Neural-network predictions for possibly hypothetical materials:

compound  symmetry  functional  estimated band gap [eV]
La7Cu3  P63mc  ML-hybrid DFT (HSE06)  0.00
Cu4N5F3  P-1  ML-hybrid DFT (HSE06)  1.60